Surrogate-model predictions

With surrogate r2SCAN+rVV10, we obtain for NbN (10-12) [P-6m2]/Al2O3 (100) [C2/m] (remark: this method failed a lab check: work of separation) a work of separation of 2.36 J/m².

With surrogate r2SCAN+rVV10, we obtain for Pnnm Bi2O2S(021) on P-3m1 Nd2O2Se(0001) a work of separation of 0.83 J/m².

Calculations on W (110) [Im-3m]/SiC2N4 (110) [Pn-3m] with surrogate r2SCAN+rVV10 (remark: this method failed a lab check: work of separation) yield a work of separation of 1.13 J/m².

With surrogate r2SCAN+rVV10, we obtain for BaAg5 (10-10) [P6/mmm]/ScN (100) [Fm-3m] (remark: this method failed a lab check: work of separation) a work of separation of 0.94 J/m².

With surrogate r2SCAN+rVV10, we obtain for Cr3Si (111) [Pm-3n]/Er (0001) [P6_3/mmc] a work of separation of 3.94 J/m².

With surrogate r2SCAN+rVV10, we obtain for a film of Pd (001) on Zr-terminated SrZrO3 (010) (remark: this method failed a lab check: a work of adhesion's change between two substrates) a work of separation of 1.46 J/m².

Calculations on Fddd TiSi2(111) on Pm-3m MgPd(100) with surrogate r2SCAN+rVV10 yield a work of separation of 3.36 J/m².

With surrogate r2SCAN+rVV10, we obtain for Pm-3m SrTiO3(110) on Immm Sr2PdO3(001) a work of separation of 0.76 J/m².

With surrogate r2SCAN+rVV10, we obtain for P63/mmc LiO(11-20) on Fm-3m RbCl(110) a work of separation of 0.52 J/m².

Calculations on CdTe (111)A [F-43m]/RbTmO2 (0001) [R-3m] with surrogate r2SCAN+rVV10 yield a work of separation of 0.24 J/m².

Calculations on V3B2 (201) [P4/mbm]/Pt2Si (112) [I4/mmm] with surrogate r2SCAN+rVV10 yield a work of separation of 4.09 J/m².

Calculations on ZnRh2O4 (100) [Fd-3m]/As2O5 (100) [P2_12_12_1] with surrogate r2SCAN+rVV10 yield a work of separation of 2.04 J/m².

With surrogate r2SCAN+rVV10, we obtain for W2C (010) [Pbcn]/TbHg (110) [Pm-3m] a work of separation of 3.6 J/m².

With surrogate r2SCAN+rVV10, we obtain for P63/mmc Ti(0001) on Cmcm SrSn(001) a work of separation of 1.95 J/m².

With surrogate r2SCAN+rVV10, we obtain for Pm-3m NdCd(100) on P63/mmc Mg(0001) a work of separation of 1.53 J/m².

With surrogate r2SCAN+rVV10, we obtain for Nb (110) [Im-3m]/ZrGe2 (021) [Cmcm] a work of separation of 3.38 J/m².

With surrogate r2SCAN+rVV10, we obtain for In2Si2O7 (010) [C2/m]/SrCN2 (01-12) [R-3m] a work of separation of 1.19 J/m².

With surrogate r2SCAN+rVV10, we obtain for Ru2Si (001) [Pnma]/C (0001) [P6_3/mmc] a work of separation of 0.51 J/m².

Calculations on Hf (0001) [P6_3/mmc]/Ni2In3 (01-11) [P-3m1] with surrogate r2SCAN+rVV10 yield a work of separation of 3.07 J/m².

Calculations on Ta6S (10-1) [C2/c]/TiAl3 (112) [I4/mmm] with surrogate r2SCAN+rVV10 yield a work of separation of 3.21 J/m².

Calculations on Fm-3m Al(100) on P4/mbm KAlF4(001) with surrogate r2SCAN+rVV10 (remark: this method failed a lab check: work of separation) yield a work of separation of 0.15 J/m².

Calculations on ZrSi2 (021) [Cmcm]/Sb2Te (0001) [P-3m1] with surrogate r2SCAN+rVV10 yield a work of separation of 0.87 J/m².

With surrogate r2SCAN+rVV10, we obtain for HoRh (100) [Pm-3m]/MgS (100) [Fm-3m] (remark: this method failed a lab check: work of separation) a work of separation of 1.46 J/m².

Calculations on Au (111) [Fm-3m]/AlB2 (10-12) [P6/mmm] with surrogate r2SCAN+rVV10 yield a work of separation of 2.47 J/m².